Estimates, from a fitted model

For each compound: ML-estimated work function φ [eV]; ML-estimated thermal conductivity [W/mK]; ML-estimated thermal expansion coefficient [10⁻⁶ K⁻¹]; ML-estimated volume per atom [Å³ per atom]
LiAlBr₄ (lithium aluminum bromide) (P2₁/c): 5.0 0.77 31.9 30.0
Pb0.1Sb0.9: 4.5 8.9 14.6 30.6
Sn0.85Mg0.15 (I41/amd): 4.2 35.9 20.3 26.3
EuSn$_6$: 4.0 15.2 17.8 27.4
Zn$_{0.25}$Fe$_{0.75}$O: 4.4 4.96 11.1 10.40
V5Se8: 5.0 2.33 13.7 18.75
K$_2$PbCl$_6$ (Fm$\bar{3}$m, cubic): 5.7 0.80 37.9 28.6
F: 6.5 2.33 44.1 15.15
Cs$_3$BiSe$_3$: 3.4 0.446 29.3 41.4
KOsO$_3$: 4.4 8.1 11.5 12.69
SbS$_2$: 4.9 2.02 15.8 23.6
Ba$_3$Sr$_3$Zn$_6$Si$_7$C: 2.7 2.93 13.9 23.6
Sr$_{0.1}$La$_{0.9}$B$_6$: 2.6 80 5.9 10.32
CaVRe$_3$O$_{14}$: 5.9 2.10 9.8 15.78
La0.24Ca0.76B6: 2.6 18.2 5.1 10.13
Bi$_{1.75}$Sb$_{0.25}$Te$_{0.73}$Se$_{2.27}$: 5.3 0.73 15.0 29.5
Rb6CdTe3I20: 5.0 0.369 38.3 43.0
Tb$_{0.99}$Sm$_{0.01}$: 3.0 7.7 10.2 32.2
La$_{0.19}$Ca$_{0.81}$B$_6$: 2.7 17.2 5.0 10.22
TaTlSe$_2$: 4.2 5.0 12.4 23.6
ZrPd$_{22}$: 5.3 46.5 12.0 15.09
CrP$_{0.99}$Nb$_{0.01}$O$_4$: 6.0 7.7 7.0 10.66
Pr$_{0.92}$Y$_{0.08}$B$_{5.87}$: 3.1 64 6.1 10.10
Ca0.97Lu0.03B6: 3.0 24.1 4.8 10.19